Values estimated by a neural network for possibly hypothetical materials (not first-principles results).

ML-r2SCAN+rVV10 predicts that Y4Bi11W21N7 (space group Imm2) has an intensity reflection coefficient at 633 nm of 50 %.
ML-DFT-r2SCAN gives CaAg2NbS4 (space group I4/m) an intensity reflection coefficient at 633 nm of 28 %.
ML-DFT-r2SCAN predicts that Ta2PtAl3 (space group P63/mmc) has an intensity reflection coefficient at 633 nm of 52 %.
ML-DFT-r2SCAN gives Y4Ga10Fe7Cu6Sn6 (space group R3m) an intensity reflection coefficient at 633 nm of 53 %.
ML-DFT-r2SCAN gives HfRhIrAl (space group F-43m) an intensity reflection coefficient at 633 nm of 45 %.
ML-DFT-r2SCAN predicts that Ba2Au2Al3 (space group C2/m) has an intensity reflection coefficient at 633 nm of 53 %.
ML-DFT-r2SCAN gives Y5ScAg6 (space group Cmmm) an intensity reflection coefficient at 633 nm of 51 %.
ML-DFT-r2SCAN predicts that La24Al16Ag21Au3 (space group P21/m) has an intensity reflection coefficient at 633 nm of 58 %.
ML-DFT-r2SCAN predicts that Gd3ZrTi4Fe2NO (space group P-1) has an intensity reflection coefficient at 633 nm of 51 %.
ML-DFT-r2SCAN gives La2PdGa3 (space group Fmmm) an intensity reflection coefficient at 633 nm of 49 %.
ML-DFT-r2SCAN gives RhNi2Sb6 (space group P-31m) an intensity reflection coefficient at 633 nm of 63 %.
ML-DFT-r2SCAN gives Ce2CuSi2 (space group C2/m) an intensity reflection coefficient at 633 nm of 48 %.
ML-DFT-r2SCAN predicts that NbGaSi (space group I4/mmm) has an intensity reflection coefficient at 633 nm of 47 %.
ML-DFT-r2SCAN gives ScZr2Ni2 (space group C2/m) an intensity reflection coefficient at 633 nm of 55 %.
ML-DFT-r2SCAN predicts that Ca2YZr3Sc3 (space group C2/m) has an intensity reflection coefficient at 633 nm of 58 %.
ML-DFT-r2SCAN predicts that Mg3Ir12Bi (space group Pm-3m) has an intensity reflection coefficient at 633 nm of 70 %.